# Estimates from a network trained on simulations for materials that may not exist (not simulated directly)

Ca migration by the interstitial mechanism in Ca2ZnSe3 [Fdd2] (charge: 2, path: the easiest) was studied in ML-HSE06 on a learned potential's paths, where its migration energy barrier equals 0.62 eV.
Within ML-r2SCAN on a learned potential's paths, migration of the Al interstitial in CaV₂Al₉ [#191] (path: the easiest) is found to have a migration energy barrier of 0.55 eV.
Vacancy-mediated Mg self-diffusion in Mg₆Pd₇Al₁₆ [#225] (path: the easiest) was studied in ML-r2SCAN on a learned potential's paths, where its migration energy barrier equals 1.60 eV.
Within ML-r2SCAN on a learned potential's paths, Sr migration by the vacancy mechanism in Sr3Sc2O6 [I4/mmm] (charge: 2, path: the easiest) is found to have a migration energy barrier of 1.14 eV.